These notes report only estimates from a machine-learned model of what the named methods would give, not calculations or measurements. Some random noise has been added.

The minimum segregation energy (interface minus semiconductor interior, at the most favourable site) for an interstitial Pd atom at the Er (hcp)/SiGe(001) interface (remark: an idealized interface), according to ML-estimated r2SCAN, is about -2.86 eV.
Question: For an interstitial vanadium atom where Yb3Ge5 meets Ge(111) (remark: an idealized interface), what is the segregation energy per dopant atom in ML-estimated r2SCAN? Answer: -0.5 eV.
Entry for the B interstitial and the Au_i defect on neighbouring sites in Ge (Fd-3m) (remark: all defects neutral): ML-estimated HSE06 pairwise binding energy = 1.71 eV.
Result for the Li interstitial and Sr occupying one Al site side by side in Al2O3 (R-3c), ML-estimated HSE06 level, pair binding energy (energy of the isolated neutral defects minus that of the neutral pair): 6.4 eV.
The table lists the ML-estimated r2SCAN dopant segregation energy (best interface site relative to the semiconductor interior, negative if the interface is preferred) for interstitial Hf located at the Ge(110)/NbIr3 (relaxed from COD 1538111) boundary (remark: an idealized interface) as about -3.6 eV.
The ML-estimated r2SCAN+rVV10 prediction for the work of separation (relaxed separated slabs minus the joined interface, per unit area, with the impurity on its preferred side) of a layer of Rh(111) on a substrate of delafossite-type PtCoO2(11-20) with N at 1/4 monolayer coverage sandwiched between them (remark: this method has passed no lab check, and failed one on pairs that react) is 2.3 J/m2.
Going by ML-estimated HSE06, the binding energy (drop in energy from two distant neutral defects to one neutral pair) for In at a site normally held by Si with an empty Si lattice site as its nearest neighbour in SiGe should be about 1.5 eV.
If you need the binding energy (energy released when two neutral defects form a neutral pair) for Be on the C sublattice in the first coordination shell of an extra S atom between lattice sites in diamond, ML-estimated HSE06 gives 9.2 eV.
ML-estimated HSE06 | the Al3V cluster in silicon (remark: all defects neutral) | total cluster binding energy | 3.4 eV
[ML-estimated r2SCAN+rVV10] The relaxed work of separation (cost per unit area of detaching the film, with the impurity on the more favourable face) for a layer of Ir(111) on a substrate of SrF2(110) (fluorite structure) with 9.6 atoms of Cl per square nanometre sandwiched between them (remark: this method failed a lab check: a work of adhesion's change between two substrates) is about 0.46 J/m2.
For the 1NN complex of Ga substituting for Mo with an added Mn atom on top of the layer in monolayer MoS2, the pair dissociation energy (energy needed to split the neutral pair into isolated neutral defects) at the ML-estimated HSE06 level of theory is about 3.5 eV.
When a vacancy with two C on neighbouring lattice sites in Ge after capturing interstitial Pt is treated with ML-estimated HSE06, the trap binding energy (last interstitial only, all species neutral, positive if trapped) is 4.4 eV.
The relaxed work of adhesion that ML-estimated r2SCAN assigns to MoB(110) (α-MoB structure) coated with Ag(111), with 8.9 atoms of Ti per square nanometre at the boundary (remark: not checked against measurements) is 2.21 J/m2.
Modelling an interface holding 12.9 atoms/nm² of C between Mo(110) and Ni2Si(100) (Co2Si structure) (remark: not checked against measurements) with ML-estimated r2SCAN, one finds that the interfacial work of separation (both surfaces relaxed, impurity retained by the one that binds it more strongly) is 2.1 J/m2.
The entry for an extra Ag atom between lattice sites at the interface between VPt2 and Si(110) (remark: an idealized interface) records the ML-estimated r2SCAN segregation energy (energy change on moving the dopant from inside the semiconductor to its most stable interface site) as -2.4 eV.
Turning to Pb(111) on MgO(110) (rock salt structure) with H at 1.29 monolayer coverage where the two meet (remark: this method failed a lab check: a work of adhesion's change between two substrates), the ML-estimated r2SCAN+rVV10 relaxed interfacial work of separation amounts to 0.5 J/m2.
